ML estimates (not simulated directly)

With ML-r2SCAN, we obtain for TiNbMn (I4mm) an unscreened plasma frequency of 4.87 eV.

Calculations on Zn2Au2O3 (C2/m) with ML-r2SCAN yield an unscreened plasma frequency of 1.76 eV.

With ML-r2SCAN, we obtain for Nb2In4Ga9Pd9 (Pmmm) an unscreened plasma frequency of 3.75 eV.

With ML-r2SCAN, we obtain for YZn2 (Pmna) an unscreened plasma frequency of 4.10 eV.

Calculations on Sr2La3GeSb3Ir11 (Imm2) with ML-r2SCAN yield an unscreened plasma frequency of 2.41 eV.

With ML-r2SCAN, we obtain for Pt6MnZn2 (P-62m) an unscreened plasma frequency of 3.79 eV.

Calculations on La2AgAuSn2 (P3m1) with ML-r2SCAN yield an unscreened plasma frequency of 0.98 eV.

Calculations on CaAg3Pd2F10 (P-6m2) with ML-r2SCAN yield an unscreened plasma frequency of 1.17 eV.

Calculations on Fe3Pd2Ir4 (Pmn21) with ML-r2SCAN yield an unscreened plasma frequency of 3.08 eV.

With ML-r2SCAN, we obtain for Ba3La16Cu2P3Ru5 (P-62m) an unscreened plasma frequency of 1.52 eV.

With ML-r2SCAN, we obtain for Ba2Ti9As4Pd20 (P2_1) an unscreened plasma frequency of 1.54 eV.

Calculations on Li5Ca3Cu3Ag7 (Pmn2_1) with ML-r2SCAN yield an unscreened plasma frequency of 4.68 eV.

Calculations on ZrTa5ZnSi2 (P-3m1) with ML-r2SCAN yield an unscreened plasma frequency of 3.15 eV.

Calculations on Ba2Hf3AgGe4 (P-4m2) with ML-r2SCAN yield an unscreened plasma frequency of 2.48 eV.

Calculations on Mg4NiZn (I4/mcm) with ML-r2SCAN yield an unscreened plasma frequency of 5.54 eV.

Calculations on LaSb3Ge (Cmcm) with ML-r2SCAN yield an unscreened plasma frequency of 4.53 eV.

Calculations on Ca2Sn2As3 (C2/m) with ML-r2SCAN+rVV10 yield an unscreened plasma frequency of 2.36 eV.

Calculations on ThCu2Si2 (P-4c2) with ML-r2SCAN yield an unscreened plasma frequency of 3.02 eV.

Calculations on LaMgAl3 (I4mm) with ML-r2SCAN yield an unscreened plasma frequency of 3.33 eV.

With ML-r2SCAN, we obtain for Zn4RhGe12 (Im-3m) an unscreened plasma frequency of 4.20 eV.

Calculations on CsGa3F9 (P6/mmm) with ML-r2SCAN yield an unscreened plasma frequency of 2.75 eV.

Calculations on Sc15Ga4Pd13Au2 (P1) with ML-r2SCAN yield an unscreened plasma frequency of 2.80 eV.

Calculations on Li3YMgSi3 (P4/mmm) with ML-r2SCAN yield an unscreened plasma frequency of 3.44 eV.

With ML-r2SCAN, we obtain for ZrTi4N2 (R-3m) an unscreened plasma frequency of 2.99 eV.